Approximate values: calculated results with some random noise added.

In the case of S in place of Ge or Si at the interface of Si0.5Ge0.5 on Si(110) (1.19×10¹⁴ per cm²) (remark: the alloy is an ordered stand-in), the interfacial segregation energy relative to bulk Si0.5Ge0.5 from approximate r2SCAN is about 0.07 eV.
Turning to the Ge/Si(111) heterostructure with an interfacial Ge or Si atom replaced by Mg (at a coverage of 1.95 × 10¹⁴ atoms cm⁻²), the approximate r2SCAN segregation energy relative to bulk germanium amounts to 0.0 eV.
When the Ge/Si(111) heterostructure with an interfacial Ge or Si atom replaced by Sn (at a coverage of 1.95 × 10¹⁴ atoms cm⁻²) is treated with approximate r2SCAN, the segregation energy relative to bulk germanium is about -0.12 eV.
Within approximate r2SCAN, the interfacial segregation energy relative to bulk GaAs for the C-on-As substitutional defect at the interface of Al0.5Ga0.5As on (001)-oriented GaAs (at a coverage of 1.56 × 10¹⁴ atoms cm⁻²) comes to about -0.20 eV.
For Na_i at the Si0.5Ge0.5/Ge(001) heterointerface (at a coverage of 0.78 × 10¹⁴ atoms cm⁻²) (remark: the alloy is an ordered stand-in), approximate r2SCAN gives the interfacial segregation energy relative to bulk Si0.5Ge0.5 as about -0.03 eV.
For Se in place of N at the interface of In0.25Ga0.75N on GaN(0001) (2.85×10¹⁴ per cm²), the interfacial segregation energy relative to bulk GaN expected from approximate r2SCAN is about -0.53 eV.
Approximate r2SCAN interfacial segregation energy relative to bulk GaAs for the copper interstitial at the interface between In0.25Ga0.75As and the GaAs(001) substrate (at a coverage of 0.78 × 10¹⁴ atoms cm⁻²): -0.16 eV.
Applied to the copper interstitial at the interface between In0.5Al0.5As and the InP(001) substrate (at a coverage of 1.43 × 10¹⁴ atoms cm⁻²), approximate r2SCAN gives the interfacial segregation energy relative to bulk In0.5Al0.5As as 0.0 eV.
For Fe in place of Al or Ga at the interface of AlAs on GaAs(001) (1.56×10¹⁴ per cm²), the interfacial segregation energy relative to bulk GaAs expected from approximate r2SCAN is 0.09 eV.
Our approximate HSE06 estimate of the interfacial segregation energy relative to bulk In0.5Ga0.5As for H as an interstitial at the interface of In0.5Ga0.5As on InP(001) (1.43×10¹⁴ per cm²) is 0.07 eV.
Next is Na_i at the Si0.5Ge0.5/Si(111) heterointerface (at a coverage of 1.95 × 10¹⁴ atoms cm⁻²) (remark: the alloy is an ordered stand-in), where approximate r2SCAN puts the interfacial segregation energy relative to bulk Si0.5Ge0.5 at 0.08 eV.
The approximate r2SCAN prediction for the interfacial segregation energy relative to bulk Si0.5Ge0.5 of As in place of Ge or Si at the interface of Si0.5Ge0.5 on Ge(001) (0.78×10¹⁴ per cm²) (remark: the alloy is an ordered stand-in) is 0.10 eV.
The segregation energy relative to bulk silicon obtained with approximate r2SCAN for the Si0.75Ge0.25/Si(001) heterostructure with an interfacial Ge or Si atom replaced by C (at a coverage of 0.42 × 10¹⁴ atoms cm⁻²) (remark: the alloy is an ordered stand-in) is -0.1 eV.
Within approximate HSE06, the interfacial segregation energy relative to bulk AlN for Zn in place of Al or Ga at the interface of AlN on GaN(0001) (2.85×10¹⁴ per cm²) comes to -0.18 eV.
Method: approximate HSE06; property: segregation energy relative to bulk germanium; structure: substitutional C on Ge or Si sites at the Ge/Si0.25Ge0.75(001) interface (at a coverage of 1.59 × 10¹⁴ atoms cm⁻²) (remark: the alloy is an ordered stand-in); value: -0.10 eV.
